crystal & symmetry & case & theory & remark & result \\
\hline
a-SiO₂/a-HfO₂ interface with Gd–Nd oxide interlayer (cation ratio 50:50) & - & - & ML-r2SCAN & a learned potential made the glass; this method failed a lab check; the HfO2 is largely crystalline & threshold shift -0.523 V \\
CsKMo₂O₇ & P1̄ & - & ML-r²SCAN+rVV10 & - & formation energy -2.29 eV per atom \\
amorphous Se77K8Ca9Mg6 oxide & - & - & ML-r²SCAN+rVV10 & a learned potential made the glass & Young's modulus 34.5 GPa \\
Mn₂Co₄SiBi (110) surface & P2₁/m & - & ML-r2SCAN & - & work function 4.18 eV \\
CsK₄CuSb₂ & R3̄m & - & ML-r²SCAN+rVV10 & - & hole mass 2.04 m_e \\
Cu₃Au(111) coating on β-gallia-type Ga₂O₃(010) & - & - & ML-r²SCAN+rVV10 with HSE06 band edges & - & electron barrier 1.43 eV \\
ZnGa₂Ge₂O₈ & P2₁/c & vacant zinc site & ML-HSE06 & further charges may be stable & transition level above valence band (0/-1) 1.35 eV \\
HfRh3 & Pm-3m & - & ML-r2SCAN & - & mean linear thermal expansion at 300 K 8.4 ppm/K \\
Zr6Pt5Au & Immm & (011) surface & ML-r2SCAN & - & surface energy 1.73 J/m² \\
interface of In₀.₃₁₂₅Ga₀.₆₈₇₅As₀.₅₆₂₅Sb₀.₄₃₇₅ with In₀.₇₅Al₀.₁₈₇₅Ga₀.₀₆₂₅As₀.₇₅Sb₀.₂₅, pseudomorphic on In₀.₃₇₅Ga₀.₆₂₅As(001) & - & - & ML-HSE06 with spin–orbit coupling & this method failed a lab check & electron barrier from the first layer into the second -0.15 eV \\
Li2CuAl2 & R-3m & (0001) surface & ML-r2SCAN & - & work function 2.53 eV \\
Mo5Si3 & I4/mcm & neutral Si vacancy, Si-rich & ML-r2SCAN & - & formation energy 2.37 eV \\
ScHf₂Sn & Cmcm & - & ML-r²SCAN+rVV10 & - & bulk modulus 97 GPa \\
amorphous H22Sr41N16O21 at 2.040 g/cm³ & - & - & ML-r²SCAN+rVV10 & a learned potential made the glass & formation energy -1.66 eV/atom \\
LaCuSe₂ & P3 & - & ML-r2SCAN & - & mean lattice thermal conductivity with one isotope of each element at 300 K by the Boltzmann equation in r2SCAN 1.14 W/(m K) \\
amorphous AlBaZrOx (Al:Ba:Zr = 65:19:16) & - & - & ML-r²SCAN with HSE06's shift & a learned potential made the glass; this method failed a lab check & estimated Tauc gap 5.63 eV \\